Properties predicted by machine learning for materials that may not exist:

compound	symmetry	case	method	remark	result
GaGeSe3	P-31m	Ge and Ga on each other's sites, charge: 0	ML-r²SCAN+rVV10	-	energy to exchange two nearby atoms 1.38 eV
amorphous In-Zn-Ga-Zr-O (cation ratio In:Zn:Ga:Zr = 50:22:19:9)	-	-	ML-r²SCAN	a learned potential made the glass	static dielectric constant 15.6
V3Pd on top of diamond(110)	-	-	ML-r²SCAN with HSE06 band edges	this method failed a lab check	electron barrier 4.21 eV
Sr2CaP2	Pnma	P-on-Ca antisite defect (PCa)	ML-r²SCAN with HSE06 band edges	further charges may be stable	transition level above valence band (+1/0) 0.90 eV